the tetragonal ScNiIn2 (001) surface (space group #139) was studied in ML-RPBE, where its RPBE adsorption energy of C equals 2.28 eV.
Within an ML model of the study of adsorption in HSE06+D4 (starting from r²SCAN's structures), the (001) surface of Cs2CrMo17O28 (space group P212121) is found to have an adsorption energy of hydrogen from HSE06 with the D4 dispersion correction of -0.71 eV.